formula, symmetry, functional, formation energy with spin-orbit coupling [eV/atom]
ZnAu2F8, I-4, ML-r²SCAN, -1.55